Every entry in this file is a machine-learned estimate of what the listed functional would return, not a calculated or measured result. Some random noise has been added.

System: interstitial Ni next to interstitial vanadium in wurtzite BeO (P63mc); functional: ML-DFT-HSE06; pairing energy (neutral defects, positive if bound): 1.8 eV.
Next is a vacancy–Zn defect pair (V_Ti–Zn_i) in antiferrodistortive TiSrO3, where ML-DFT-HSE06 puts the binding energy of the complex for neutral defects (positive means attraction) at about 9.0 eV.
For the pairing energy for neutral defects (positive means attraction) for the aluminum–vacancy complex (Al_{La}–V_{O}) in hexagonal La₂O₃, the ML-DFT-HSE06 value is 0.5 eV.
What does ML-DFT-HSE06 give for the binding energy (positive if they attract) (between neutral defects) of Co on Cd's site next to interstitial O in zinc-blende CdTe (F-43m)? 1.2 eV.
Using ML-DFT-HSE06, we find that the binding energy for a pair of adjacent defects in MoTe<sub>2</sub> monolayer comprising the C adatom and Co on the Te sublattice (remark: all defects neutral) is 2.2 eV.
At the ML-DFT-HSE06 level, the binding energy (positive if they attract) (between neutral defects) for the V$_{\mathrm{Ce}}$–Mn$_{\mathrm{i}}$ center in ceria (CeO$_2$) is 5.6 eV.
